Estimated by a model fitted to DFT

| Compound | Symmetry | System | Method | Energy barrier for diffusion (excluding formation) [eV] |
|---|---|---|---|---|
| HfO2 | P21/c | Si interstitial with charge 0, monoclinic | ML-r2SCAN | 2.3 |